Estimated by a model fitted to DFT

[ML-estimated r2SCAN+rVV10] Fm-3m Mg2Si(111) on F-43m GaAs(111)A: W_sep = 1.13 J m-2